Estimates for ideal, clean interfaces

With ML-predicted r2SCAN+rVV10, we obtain for PtSn(10-10)/AgCuS(010) (remark: this method failed a lab check: work of separation) a work per unit area to separate the interface into two free surfaces of 1.17 J/m^2.